Surrogate-model predictions

Task: estimate the estimated r²SCAN+rVV10 result for a film of cubic CsH(100) on β-Li$_{3}$Sb(110).
Answer: ideal work of separation 0.52 J/m2

Q: What does estimated r²SCAN+rVV10 give for a film of cubic TiC(100) on rhombohedral NaHF$_{2}$(11$\bar{2}$0) (remark: this method failed a lab check: work of separation)?
A: The ideal work of separation is 0.68 J/m2.

Q: What does estimated r²SCAN+rVV10 give for a film of cubic ZrIr$_{3}$(100) on hexagonal MoS$_{2}$(0001) (remark: this method failed a lab check: work of separation)?
A: The ideal work of separation is 2.01 J/m2.

Q: What does estimated r²SCAN+rVV10 give for a film of orthorhombic Sc$_{2}$S$_{3}$(001) on cubic Na$_{2}$Se(111)?
A: The ideal work of separation is 0.49 J/m2.

Q: What does estimated r²SCAN+rVV10 give for a film of cubic Nb$_{3}$Sn(100) on rhombohedral Bi$_{3}$Se$_{4}$(0001)?
A: The ideal work of separation is 2.66 J/m2.

Q: What does estimated r²SCAN+rVV10 give for a film of hexagonal NbAu$_{2}$(11$\bar{2}$0) on body-centered cubic Li(110)?
A: The ideal work of separation is 2.6 J/m2.

Q: What does estimated r²SCAN+rVV10 give for Rh(001) on a VSi-terminated A15-structured V$_{3}$Si(001) substrate (remark: this method has passed no lab check, and failed one on pairs that react)?
A: The ideal work of separation is 5.82 J/m2.

Q: What does estimated r²SCAN+rVV10 give for a film of tetragonal NbAs(001) on rhombohedral TlErS$_{2}$(0001) (remark: this method failed a lab check: work of separation)?
A: The ideal work of separation is 1.27 J/m2.

Task: estimate the estimated r²SCAN+rVV10 result for a film of bct In(101) on cubic SrCl$_{2}$(111) (remark: this method failed a lab check: work of separation).
Answer: ideal work of separation 0.21 J/m2

Task: estimate the estimated r²SCAN+rVV10 result for a film of rutile-type RuO$_{2}$(110) on tetragonal InGaSb$_{2}$(001) [zincblende (100)] (remark: this method failed a lab check: work of separation).
Answer: ideal work of separation 1.6 J/m2

Task: estimate the estimated r²SCAN+rVV10 result for a film of tetragonal SrS$_{2}$(112) on rhombohedral KHoS$_{2}$(10$\bar{1}$4).
Answer: ideal work of separation 0.73 J/m2

Q: What does estimated r²SCAN+rVV10 give for a film of cubic Laves phase LuIr$_{2}$(100) on trigonal CaSb$_{2}$O$_{6}$(10$\bar{1}$2) (remark: this method failed a lab check: work of separation)?
A: The ideal work of separation is 3.18 J/m2.

Q: What does estimated r²SCAN+rVV10 give for a film of tetragonal Zr$_{3}$Si(100) on rhombohedral perovskite LaCuO$_{3}$(01$\bar{1}$2)?
A: The ideal work of separation is 7.97 J/m2.

Q: What does estimated r²SCAN+rVV10 give for Pm-3m TbZn(110) on R-3m SrCN2(01-12) (remark: this method failed a lab check: work of separation)?
A: The ideal work of separation is 0.93 J/m2.

Task: estimate the estimated r²SCAN+rVV10 result for a film of Fe2P-type Pd$_{2}$Si(10$\bar{1}$0) on tetragonal BaAl$_{2}$Te$_{4}$(100) (remark: this method failed a lab check: work of separation).
Answer: ideal work of separation 0.76 J/m2

Q: What does estimated r²SCAN+rVV10 give for Y(0001) on a B-type pentoxide-structured Nb$_{2}$O$_{5}$(111) substrate (remark: this method failed a lab check: a work of adhesion's change between two substrates)?
A: The ideal work of separation is 3.78 J/m2.

Task: estimate the estimated r²SCAN+rVV10 result for a film of cubic HfN(100) on NaCl-type InTe(111).
Answer: ideal work of separation 1.43 J/m2

Q: What does estimated r²SCAN+rVV10 give for a film of cubic SrMg(100) on hexagonal SrAs(10$\bar{1}$0) (remark: this method failed a lab check: work of separation)?
A: The ideal work of separation is 1.23 J/m2.

Q: What does estimated r²SCAN+rVV10 give for Fm-3m CoSi2(111) on Cmcm FeAl6(111)?
A: The ideal work of separation is 2.51 J/m2.

Q: What does estimated r²SCAN+rVV10 give for a film of cubic CdF$_{2}$(110) on orthorhombic Sr$_{3}$P$_{4}$(100)?
A: The ideal work of separation is 1.44 J/m2.

Task: estimate the estimated r²SCAN+rVV10 result for Ni(001) on a rock salt-structured ScN(001) substrate (remark: this method failed its lab check).
Answer: ideal work of separation 2.25 J/m2

Task: estimate the estimated r²SCAN+rVV10 result for a film of Cu3Au-type NbIr$_{3}$(100) on CsCl-type TbMg(110).
Answer: ideal work of separation 4.28 J/m2

Task: estimate the estimated r²SCAN+rVV10 result for a film of cubic Mo$_{3}$Ga(100) on cubic ScAl$_{3}$(111).
Answer: ideal work of separation 3.44 J/m2

Q: What does estimated r²SCAN+rVV10 give for a film of face-centered cubic Pd(111) on cubic PbSe(110) (remark: this method failed a lab check: work of separation)?
A: The ideal work of separation is 1.85 J/m2.

Task: estimate the estimated r²SCAN+rVV10 result for a film of cubic SrMg(100) on cubic NaBr(100) (remark: this method failed a lab check: work of separation).
Answer: ideal work of separation 0.43 J/m2

Q: What does estimated r²SCAN+rVV10 give for a film of fcc Cu(100) on pyrochlore Bi$_{2}$Ru$_{2}$O$_{7}$(100)?
A: The ideal work of separation is 1.61 J/m2.

Task: estimate the estimated r²SCAN+rVV10 result for a film of α-Co$_{2}$Si(001) on tetragonal CuBSe$_{2}$(110) (remark: this method failed a lab check: work of separation).
Answer: ideal work of separation 1.95 J/m2

Q: What does estimated r²SCAN+rVV10 give for a film of orthorhombic MoGe$_{2}$(100) on body-centered tetragonal Pa(110)?
A: The ideal work of separation is 3.51 J/m2.

Task: estimate the estimated r²SCAN+rVV10 result for a film of hexagonal Hf$_{2}$S(0001) on tetragonal Hf$_{2}$Ge(101).
Answer: ideal work of separation 3.3 J/m2

Q: What does estimated r²SCAN+rVV10 give for Fm-3m Pt(111) on P212121 As2O5(101) (remark: this method failed a lab check: work of separation)?
A: The ideal work of separation is 1.17 J/m2.

Task: estimate the estimated r²SCAN+rVV10 result for a film of trigonal Tm$_{2}$O$_{2}$S(0001) on trigonal MgBe$_{2}$N$_{2}$(0001).
Answer: ideal work of separation 1.12 J/m2

Task: estimate the estimated r²SCAN+rVV10 result for Mg(0001) on TaSi2(10−11) (C40 structure) (remark: this method has passed no lab check, and failed one on pairs that react).
Answer: ideal work of separation 1.91 J/m2